Neural-network predictions:

ML-r²SCAN+rVV10 run on two-layer Ta3GeTe6 slab (remark: this method failed a lab check) finished: interlayer separation energy = 0.36 J m⁻²
ML-r²SCAN+rVV10 run on two-layer SiSb2S6 slab (remark: this method failed a lab check) finished: interlayer separation energy = 0.27 J m⁻²